These calculated values have been blurred a little, so none is exact

At the approximate HSE06 level, an In–Mn defect pair (In_Ga–Mn_Ga) in GaN shows a pair binding energy (isolated defects minus complex) for In_Ga[0] + Mn_Ga[+] → (In_Ga-Mn_Ga)[+] of 0.42 eV.
According to approximate HSE06, a Sc–Si defect pair (Sc_Si–Si_C) in 4H-SiC (remark: Sc_Si–Si_C(+4) may not be converged) has a pair binding energy (isolated defects minus complex) for Sc_Si[0] + Si_C[+] + 3 h⁺ → (Sc_Si-Si_C)[4+] of 2.84 eV.